According to ML-r2SCAN with HSE06's shift, amorphous Ta46Bi32Hf22 oxide (remark: a learned potential made the glass; this method failed a lab check) has an estimated Tauc gap of 4.18 eV.
According to ML-r2SCAN+rVV10, ordered Ga0.875Al0.125Sb [F-43m] (remark: without LO-TO splitting) has a highest zone-center phonon of 313 cm-1.
According to ML-r2SCAN meta-GGA, the (0 1 1) surface plane of Sc3SiS2 [Immm] has a work function of 2.82 eV.
At the ML-r2SCAN+rVV10 level, lead iron antimonide (PbFeSb2) [R3m] (remark: without LO-TO splitting) shows a highest zone-center phonon of 211 cm-1.
At the ML-HSE06 + SOC level, Al0.1875Ga0.8125As0.4375P0.5625/ZnSe0.6875Te0.3125 on GaAs(001) (remark: this method failed a lab check) shows an electron barrier from the first layer into the second of -0.06 eV.
At the ML-r2SCAN meta-GGA level, the interface between InRu and amorphous ZrO2 (remark: a learned potential made the glass; this method failed a lab check) shows an effective work function of 3.97 eV.
According to ML-r2SCAN meta-GGA, Si(110) covered by ZrOs, with interfacial Li has an interface energy of 0.49 J/m².
According to ML-r2SCAN meta-GGA, the Ba-Pt-Au compound Ba3PtAu [Cmmm] has an estimated band gap of 0.00 eV.
At the ML-r2SCAN+rVV10 with HSE06 band edges level, the Ti3Se4(10-10)/cubic GaN(110) contact (remark: this method failed a lab check) shows an electron barrier of 0.61 eV.
According to ML-r2SCAN meta-GGA, Cs2RbLu2In7Au2 [C2/m] (remark: without LO-TO splitting) has a highest zone-center phonon of 175 cm-1.
At the ML-HSE06 hybrid DFT level, the (0 1 0) surface plane of KLi2BO3 [Pnma] (from the bulk band edges) shows an ionization potential of 5.90 eV.
At the ML-r2SCAN meta-GGA level, amorphous Hf76Si16Pd8 oxide (remark: a learned potential made the glass) shows a static dielectric constant of 15.8.
According to an ML model of a dielectric-dependent hybrid + SOC, the β-In0.25Ga1.75O3/β-Al0.75Ga1.25O3 heterojunction on a (001) β-Al0.25Ga1.75O3 substrate (remark: this method failed a lab check) has an electron barrier from the first layer into the second of 0.83 eV.
According to ML-r2SCAN meta-GGA, the Sr-Al-Au compound SrAl2Au3 [P6/mmm] has an estimated band gap of 0.00 eV.
At the ML-r2SCAN+rVV10 level, monolayer Sb2Te3 on CoSi2(111) shows a unrelaxed work of separation of 0.66 J/m².
According to ML-r2SCAN meta-GGA, amorphous ZrCaSi (atomic ratio Zr:Ca:Si = 84:8:8) (remark: a learned potential made the glass; the modulus is about 15% above a fully relaxed glass's) has a Young's modulus of 65 GPa.
At the ML model of a learned potential level, amorphous Se65Al35 oxynitride with 7% N shows a density of 3.44 g/cm³.
At the ML-HSE06 hybrid DFT level, the Al_Ti defect in titanium dioxide [I41/amd] (remark: further charges may be stable) shows a transition level above valence band (0/-1) of 0.68 eV.
At the ML-r2SCAN+rVV10 level, amorphous Sb45As26Se24S5 (remark: a learned potential made the glass) shows a formation energy of -0.01 eV/atom.
At the ML-r2SCAN and r2SCAN+rVV10 level, C7H6FNS [P-1] shows an electronic permittivity of 3.07.
At the ML-r2SCAN meta-GGA level, the Hf–N antisite pair in hafnium dinitride [Pnma] (charge: 0) shows an energy to exchange two nearby atoms of 8.98 eV.
According to ML-r2SCAN, quasi-harmonic to first order, ThFe2Rh3 [Cmmm] has a mean linear thermal expansion at 300 K by r2SCAN of 10.3 10⁻⁶/K.
According to ML-r2SCAN meta-GGA, the Cr-Pd-Cu compound CrPd5Cu2 [Pbam] has a formation energy of -0.12 eV/atom.
At the ML-r2SCAN meta-GGA level, largely disordered NiPb on amorphous ZrO2 (remark: a learned potential made the glass) shows a unrelaxed work of separation of 0.34 J/m².
According to ML-HSE06 hybrid DFT, the Li_Hg defect in Na2MgCd2Hg4S8 [I-42m] (remark: further charges may be stable) has a transition level above valence band (0/-1) of 0.19 eV.
At the ML model of the study of adsorption in HSE06+D4 (starting from r2SCAN's structures) level, the (1 2 1) surface plane of barium indium oxide (BaIn2O4) [Pnma] shows an adsorption energy of H by HSE06+D4 of -0.48 eV.
According to ML-r2SCAN meta-GGA, the neutral V_Y defect in Ca6Y2Bi3SbIr4 [P-6m2] (Y-rich) has a formation energy of 3.77 eV.
At the ML-r2SCAN+rVV10 level, amorphous GeBTeSe (atomic ratio Ge:B:Te:Se = 14:25:15:46) (remark: a learned potential made the glass) shows a formation energy of -0.21 eV/atom.
At the ML-r2SCAN meta-GGA level, Cr3Sn6B8C2 [P-1] (remark: without LO-TO splitting) shows a highest zone-center phonon of 1317 cm-1.
At the ML-HSE06 + SOC level, the InAs0.75P0.25/In0.25Ga0.75As0.6875Sb0.3125 heterojunction on a (001) In0.0625Ga0.9375As substrate (remark: this method failed a lab check) shows a hole barrier from the first layer into the second of -0.34 eV.
According to ML-r2SCAN with HSE06 band edges, substitutional vanadium on the Zr site in PZT 50/50 [R3m] (remark: further charges may be stable) has a transition level above valence band (0/-1) of 2.48 eV.
At the ML-r2SCAN+U level, barium molybdenum oxide (Ba4Mo3O10) [C2/m] shows a bulk modulus of 139 GPa.